Surrogate-model predictions

Compound & Theory & Remark & Work of separation [J/m²] \\
\hline
Mn5Ge3(10-10) [P63/mcm] on RbAlF4(001) [P4/mbm] & estimated r2SCAN+rVV10 & this method failed a lab check: work of separation & 0.2 \\
P4/mmm PdHg(110) on Pbam Ca2SnO4(010) & estimated r2SCAN+rVV10 & this method failed a lab check: work of separation & 0.96 \\